# Surrogate-model predictions for possibly hypothetical materials

With ML-r2SCAN meta-GGA, we obtain for Y6Mg3Ni6Pt8Pb (Immm, orthorhombic) a largest sphere-integrated spin magnetic moment of 0.43 μ_B.
With ML-r2SCAN meta-GGA, we obtain for PdLi2 (Pnnm) a reflectivity (450 nm) of 54.8 %.
With ML-DFT (PBEsol), we obtain for ZrGa3FeGe2 (Pm) an electronic DOS g(E_F) of 0.359 per eV per atom.
Calculations on the potassium silver arsenide K2AgAs (Cmcm, orthorhombic) (at a temperature of 300 K) with ML-r2SCAN+rVV10 yield a percentage contribution of tunneling to thermal conductivity of 8.2.
With ML-r2SCAN+rVV10, we obtain for the rubidium beryllium bromide Rb2BeBr4 (P21/m, monoclinic) a theoretical density of 3.73 g/cc.
With ML-r2SCAN meta-GGA, we obtain for CaPdZn11 (C2/m) an imaginary dielectric function ε_2 (interband only) at 1.5 eV of 25.1.
With ML-r2SCAN+rVV10 shifted to the HSE06 gap, we obtain for LiKCa2Sb2 (P21/c) a long-wavelength Δn of 0.036.
With ML-r2SCAN meta-GGA, we obtain for the Ba-Ni-Ga compound BaNiGa3 (Cmcm, orthorhombic) a C13 of 44 GPa.